Rh6FeTi(001) in #10 / ML-DFT (r2SCAN) / surface formation energy 2.3 J/m2